Estimated by a model fitted to DFT

When the F_As-O_i pair in zinc-blende GaAs in F-43m is calculated with ML-estimated HSE06, the fixed-charge binding energy for F_As(0) + O_i(0) → F_As–O_i(0) is 0.98 eV.

We ran surrogate HSE06 on the first-neighbour pair formed by Sn at a site normally held by C and P substituting for Si in 3C-SiC and found that its Fermi-level-dependent binding energy at the conduction band's bottom is 0.53 eV.

We ran ML-HSE06 on the Pd_Si-N_i complex in diamond cubic Si in Fd-3m and found that its charge-neutral pair binding energy is 1.4 eV.

We ran ML-HSE06 on Si substituting for Hf as a nearest neighbour of Fe occupying one Hf site in monoclinic HfO2 and found that its neutral binding energy is 0.38 eV.

When Se on O's site next to interstitial Ni in bixbyite In2O3 in Ia-3 is calculated with ML-HSE06, the binding energy (positive if they attract) (Se_O(+4) + Ni_i(+2) → Se_O–Ni_i(+6)) is -2.03 eV.

We ran ML-predicted HSE06 on the S_O-Zn_Si pair in α-quartz SiO2 and found that its binding energy (positive if they attract) (between neutral defects) is 4.07 eV.

We ran ML-HSE06 on a Cr atom at an interstitial site beside Ca substituting for Ga in wurtzite GaN and found that its charge-conserving binding energy for Ca_Ga(-1) + Cr_i(+3) → Ca_Ga–Cr_i(+2) is 2.02 eV.

We ran surrogate HSE06 on Ta substituting for Ga paired with the F_O substitutional defect at nearest-neighbour distance in crystalline InGaZnO4, with Ga and Zn ordered in rows and found that its equilibrium binding energy at the valence band's top is -0.74 eV.

When interstitial O next to substitutional Ba on the Ga site in β-Ga2O3 is calculated with ML-HSE06, the binding energy (positive if they attract) (Fermi level at the host's own trapped hole's level) is 0.35 eV.

When aluminum in place of one hafnium atom next to tantalum at a zirconium site in HfZrO4 in Pc (an ordered alloy) is calculated with estimated HSE06, the binding energy (positive if they attract) (between neutral defects) is 4.03 eV.

We ran estimated HSE06 on the O_N substitutional defect adjacent to Ca occupying one Si site in β-Si3N4 and found that its neutral-state association energy is 5.15 eV.